{"formula": "Rb4Mg3As2S2", "sg": "P2", "xc": "ML-HSE06+D3", "ΔE_f [eV per atom]": -1.07}
{"formula": "InGa2P3", "sg": "P21", "xc": "ML-r2SCAN", "remark": "without LO-TO splitting", "highest-frequency Γ mode without LO–TO splitting [1/cm]": 374}
{"formula": "Ca2ZnSnIr2S7", "sg": "Immm", "xc": "ML-r2SCANh", "electronic dielectric constant": 8.3}
{"formula": "film of TiSb2 on CdS(000-1)", "xc": "ML-r2SCAN", "interfacial energy [J/m²]": 0.24}